# Learned estimates of DFT results for known or invented materials (not first-principles results)

ML-r2SCAN predicts that oxygen in gold at 700 K has a free energy of segregation to grain boundaries of -0.36 eV. ML-r2SCAN predicts that bromine in rhodium at 600 K has a free energy of segregation to grain boundaries of -1.40 eV.